Surrogate-model predictions for known or invented materials (not calculations).

## Pd3Ni2W2S11 in P3
ML-r2SCAN+rVV10 results
estimated band gap: 0.58 eV

## (100)-oriented InSb15Br48 surface in Cm, monoclinic
ML-r2SCAN+rVV10 results
surface energy: 0.15 J/m2

## SrN2O6(111)/In2O3(110) interface
ML-r2SCAN+rVV10 with HSE06 band edges results
valence offset (film less substrate): -2.12 eV

## PdMn2Zn3 in P4/mmm, tetragonal
ML-r2SCAN results
estimated band gap: 0.00 eV

## Sn5Se6 in R-3m, rhombohedral
ML-vdW-DF-cx results
formation energy: -0.38 eV/atom

## Ta2V3Si in P6_3/mmc, hexagonal
an ML model of the bands' velocities (r2SCAN, with PBEsol's spin-orbit correction) results
plasma energy in r2SCAN: 3.32 eV

## amorphous Hf0.33Ge0.25Sb0.22S0.2
ML-r2SCAN+rVV10 results
remark: a learned potential made the glass
density: 8.38 g/cm³

## Ti4Cu2RuS14 in R-3m, rhombohedral
ML-r2SCAN results
shear modulus: 26.0 GPa